Approximate values from a learned model for real and hypothetical materials (not simulated directly).

compound	symmetry	theory	result
Ba-Mg-Zn-Ga compound BaMg$_9$Zn$_{21}$Ga$_5$	P1, No. 1	ML-DFT (r2SCAN)	bare plasma frequency ω$_{pl}$ 4.10 eV
CrNi$_6$Sb (chromium nickel antimonide)	P4/mmm, No. 123	ML-r2SCAN+rVV10	bare plasma frequency ω$_{pl}$ 2.75 eV
CoCuGe (cobalt copper germanide)	P4/nmm, No. 129	ML-r2SCAN, from the Fermi surface	average unscreened plasma frequency 3.57 eV
K-Pt-Sn compound K$_6$PtSn$_2$	R-3m, No. 166	ML-r2SCAN+rVV10	bare plasma frequency ω$_{pl}$ 1.50 eV
Sc$_4$GeSiP$_2$	P-6m2, No. 187	ML-DFT (r2SCAN)	bare plasma frequency ω$_{pl}$ 3.62 eV
La-Pd-Pt-Sn compound La$_3$PdPt$_2$Sn$_3$	P-62m, No. 189	ML-DFT (r2SCAN)	bare plasma frequency ω$_{pl}$ 2.42 eV
Pt-In-Cu compound PtInCu$_6$	P-42m, No. 111	ML-DFT (r2SCAN)	bare plasma frequency ω$_{pl}$ 6.67 eV
Mn$_2$FeSi (manganese iron silicide)	I4/mmm, No. 139	ML-DFT (r2SCAN)	bare plasma frequency ω$_{pl}$ 2.59 eV